Task: estimate the ML-HSE06 + SOC result for the junction between In0.0625Ga0.9375As0.75P0.25 and InAs, pseudomorphic on InP(001) (remark: this method failed a lab check).
Answer: valence-band offset (In0.0625Ga0.9375As0.75P0.25 minus InAs) -0.04 eV

Q: What does ML-HSE06 + SOC give for Si0.59375Ge0.40625/Si0.25Ge0.6875Sn0.0625 on Si(001) (remark: this method failed a lab check)?
A: The valence-band offset (Si0.59375Ge0.40625 minus Si0.25Ge0.6875Sn0.0625) is -0.52 eV.

Task: estimate the ML-HSE06 + SOC result for the junction between Si0.15625Ge0.71875Sn0.125 and Ge, pseudomorphic on Si0.75Ge0.25(001) (remark: this method failed a lab check).
Answer: valence-band offset (Si0.15625Ge0.71875Sn0.125 minus Ge) 0.11 eV

Task: estimate the ML-HSE06 + SOC result for the junction between InAs1−xSbx (x = 0.0625) and In0.625Al0.1875Ga0.1875As0.875Sb0.125, pseudomorphic on GaSb(001) (remark: this method failed a lab check).
Answer: valence-band offset (InAs0.9375Sb0.0625 minus In0.625Al0.1875Ga0.1875As0.875Sb0.125) -0.04 eV

Task: estimate the ML-HSE06 + SOC result for the junction between In0.25Ga0.75As0.25P0.75 and AlxGa1−xAs (x = 0.75), pseudomorphic on GaAs(001) (remark: this method failed a lab check).
Answer: valence-band offset (In0.25Ga0.75As0.25P0.75 minus Al0.75Ga0.25As) 0.13 eV

Q: What does ML-HSE06 + SOC give for InAs/GaAs0.6875P0.3125 on GaAs(001) (remark: this method failed a lab check)?
A: The valence-band offset (InAs minus GaAs0.6875P0.3125) is 0.43 eV.

Q: What does ML-HSE06 + SOC give for the junction between GaP1−xSbx (x = 0.125) and In0.4375Ga0.5625As0.125P0.875, pseudomorphic on Ge(110) (remark: this method failed a lab check)?
A: The valence-band offset (GaP0.875Sb0.125 minus In0.4375Ga0.5625As0.125P0.875) is 0.29 eV.

Q: What does ML-HSE06 + SOC give for the junction between InxGa1−xP (x = 0.6875) and Al0.125Ga0.875As0.375Sb0.625, pseudomorphic on GaAs(001) (remark: this method failed a lab check)?
A: The valence-band offset (In0.6875Ga0.3125P minus Al0.125Ga0.875As0.375Sb0.625) is -1.12 eV.

Q: What does ML-HSE06 + SOC give for the junction between InxGa1−xAs (x = 0.9375) and In0.6875Ga0.3125As0.6875P0.3125, pseudomorphic on InP(001) (remark: this method failed a lab check)?
A: The valence-band offset (In0.9375Ga0.0625As minus In0.6875Ga0.3125As0.6875P0.3125) is 0.23 eV.

Task: estimate the ML-HSE06 + SOC result for Al0.9375Ga0.0625As0.5P0.5/In0.1875Al0.8125As0.125P0.875 on In0.25Al0.75As(001) (remark: this method failed a lab check).
Answer: valence-band offset (Al0.9375Ga0.0625As0.5P0.5 minus In0.1875Al0.8125As0.125P0.875) 0.10 eV

Q: What does ML-HSE06 + SOC give for In0.125Ga0.875As/In0.25Al0.75As on InP(001) (remark: this method failed a lab check)?
A: The valence-band offset (In0.125Ga0.875As minus In0.25Al0.75As) is 0.46 eV.

Task: estimate the ML-HSE06 + SOC result for In0.8125Ga0.1875As0.6875P0.3125/In0.625Al0.375P on GaAs(001) (remark: this method failed a lab check).
Answer: valence-band offset (In0.8125Ga0.1875As0.6875P0.3125 minus In0.625Al0.375P) 0.72 eV

Task: estimate the ML-HSE06 + SOC result for Al0.375Ga0.625As/Al0.5Ga0.5As0.75P0.25 on Ge(110) (remark: this method failed a lab check).
Answer: valence-band offset (Al0.375Ga0.625As minus Al0.5Ga0.5As0.75P0.25) 0.16 eV

Task: estimate the ML-HSE06 + SOC result for the junction between GaAs1−xPx (x = 0.3125) and Ge1−xSnx (x = 0.125), pseudomorphic on Si0.96875Sn0.03125(001) (remark: this method failed a lab check).
Answer: valence-band offset (GaAs0.6875P0.3125 minus Ge0.875Sn0.125) -1.00 eV

Task: estimate the ML-HSE06 + SOC result for the junction between InP and AlAs1−xSbx (x = 0.875), pseudomorphic on InP(001) (remark: this method failed a lab check).
Answer: valence-band offset (InP minus AlAs0.125Sb0.875) -0.82 eV

Q: What does ML-HSE06 + SOC give for the junction between In0.9375Ga0.0625P0.5625Sb0.4375 and InxGa1−xAs (x = 0.75), pseudomorphic on AlAs0.5625Sb0.4375(001) (remark: this method failed a lab check)?
A: The valence-band offset (In0.9375Ga0.0625P0.5625Sb0.4375 minus In0.75Ga0.25As) is 0.37 eV.

Q: What does ML-HSE06 + SOC give for the junction between Si0.46875Ge0.5Sn0.03125 and Si1−xGex (x = 0.3125), pseudomorphic on Si0.6875Ge0.3125(001) (remark: this method failed a lab check)?
A: The valence-band offset (Si0.46875Ge0.5Sn0.03125 minus Si0.6875Ge0.3125) is 0.30 eV.

Task: estimate the ML-HSE06 + SOC result for the junction between Al0.25Ga0.75As0.9375Sb0.0625 and Hg0.3125Zn0.6875S0.125Se0.875, pseudomorphic on Ge(110) (remark: this method failed a lab check).
Answer: valence-band offset (Al0.25Ga0.75As0.9375Sb0.0625 minus Hg0.3125Zn0.6875S0.125Se0.875) 0.57 eV

Task: estimate the ML-HSE06 + SOC result for the junction between Si1−xGex (x = 0.46875) and Si1−xGex (x = 0.21875), pseudomorphic on Ge0.875Sn0.125(001) (remark: this method failed a lab check).
Answer: valence-band offset (Si0.53125Ge0.46875 minus Si0.78125Ge0.21875) 0.10 eV

Task: estimate the ML-HSE06 + SOC result for In0.8125Al0.1875As/Zn0.1875Cd0.8125S0.4375Te0.5625 on GaSb(001) (remark: this method failed a lab check).
Answer: valence-band offset (In0.8125Al0.1875As minus Zn0.1875Cd0.8125S0.4375Te0.5625) 0.32 eV

Q: What does ML-HSE06 + SOC give for the junction between AlAs and ZnS1−xSex (x = 0.5), pseudomorphic on GaAs(110) (remark: this method failed a lab check)?
A: The valence-band offset (AlAs minus ZnS0.5Se0.5) is 0.73 eV.

Task: estimate the ML-HSE06 + SOC result for the junction between InxAl1−xN (x = 0.1875) and AlxGa1−xN (x = 0.875), pseudomorphic on GaN(10−10) (remark: this method failed a lab check).
Answer: valence-band offset (In0.1875Al0.8125N minus Al0.875Ga0.125N) 0.17 eV

Task: estimate the ML-HSE06 + SOC result for the junction between Si0.21875Ge0.6875Sn0.09375 and Si1−xGex (x = 0.25), pseudomorphic on Ge0.90625Sn0.09375(001) (remark: this method failed a lab check).
Answer: valence-band offset (Si0.21875Ge0.6875Sn0.09375 minus Si0.75Ge0.25) 0.25 eV

Task: estimate the ML-HSE06 + SOC result for the junction between InxGa1−xAs (x = 0.8125) and InxAl1−xAs (x = 0.3125), pseudomorphic on AlAs(110) (remark: this method failed a lab check).
Answer: valence-band offset (In0.8125Ga0.1875As minus In0.3125Al0.6875As) 0.54 eV

Task: estimate the ML-HSE06 + SOC result for the junction between GaSb and Hg0.4375Zn0.5625S0.125Te0.875, pseudomorphic on InAs(001) (remark: this method failed a lab check).
Answer: valence-band offset (GaSb minus Hg0.4375Zn0.5625S0.125Te0.875) 0.43 eV

Task: estimate the ML-HSE06 + SOC result for In0.25Ga0.75Sb/GaSb on InAs(110) (remark: this method failed a lab check).
Answer: valence-band offset (In0.25Ga0.75Sb minus GaSb) 0.11 eV

Task: estimate the ML-HSE06 + SOC result for the junction between GaAs1−xPx (x = 0.0625) and InAs1−xPx (x = 0.5625), pseudomorphic on InP(001) (remark: this method failed a lab check).
Answer: valence-band offset (GaAs0.9375P0.0625 minus InAs0.4375P0.5625) 0.31 eV

Q: What does ML-HSE06 + SOC give for the junction between AlAs1−xPx (x = 0.125) and AlxGa1−xAs (x = 0.8125), pseudomorphic on In0.625Al0.375P(110) (remark: this method failed a lab check)?
A: The valence-band offset (AlAs0.875P0.125 minus Al0.8125Ga0.1875As) is -0.14 eV.

Task: estimate the ML-HSE06 + SOC result for the junction between InxGa1−xSb (x = 0.125) and AlAs1−xSbx (x = 0.375), pseudomorphic on AlAs0.125Sb0.875(110) (remark: this method failed a lab check).
Answer: valence-band offset (In0.125Ga0.875Sb minus AlAs0.625Sb0.375) 0.71 eV

Task: estimate the ML-HSE06 + SOC result for the junction between InAs1−xPx (x = 0.9375) and MgSe, pseudomorphic on GaSb(001) (remark: this method failed a lab check).
Answer: valence-band offset (InAs0.0625P0.9375 minus MgSe) 1.38 eV

Task: estimate the ML-HSE06 + SOC result for the junction between InxAl1−xP (x = 0.3125) and In0.125Al0.875As0.1875Sb0.8125, pseudomorphic on GaP0.375Sb0.625(001) (remark: this method failed a lab check).
Answer: valence-band offset (In0.3125Al0.6875P minus In0.125Al0.875As0.1875Sb0.8125) -1.01 eV

Task: estimate the ML-HSE06 + SOC result for Ge0.875Sn0.125/Zn0.125Cd0.875S on Ge(110) (remark: this method failed a lab check).
Answer: valence-band offset (Ge0.875Sn0.125 minus Zn0.125Cd0.875S) 2.13 eV